Approximate values from a learned model for materials that may not exist:

When Nb3ScO6 (P6322, hexagonal) is calculated with ML-r²SCAN, the modulus of rigidity (G) is 113 GPa.
We ran ML-r²SCAN on Hf-doped La2O3 glass (16 cation % Hf) (remark: a learned potential made the glass) and found that its DC dielectric constant is 26.
We ran ML-r²SCAN on largely disordered ScTc/amorphous Al2O3 (remark: a learned potential made the glass; this method failed a lab check) and found that its effective metal work function is 3.5 eV.
We ran ML-r²SCAN on PtTl2SiS4 (I4/mcm, tetragonal) and found that its modulus of rigidity (G) is 12 GPa.
When BiLa2OF (I-4m2, tetragonal) is calculated with ML-r²SCAN, the hole effective mass is 0.4 m0.
We ran ML-r²SCAN on sulfur dissolved at low concentration in face-centered tetragonal indium and found that its impurity solution energy relative to its pure element is 0.1 eV.
When an AuAl2/Ge(110) stack is calculated with ML-r²SCAN with HSE06 band edges (remark: this method failed a lab check), the n-type Schottky barrier height is 0.7 eV.
We ran ML-r²SCAN on ordered PtSe0.5S1.5 (C2/m, monoclinic) (remark: without LO-TO splitting) and found that its maximum zone-center phonon frequency (no LO-TO splitting) is 336 cm⁻¹.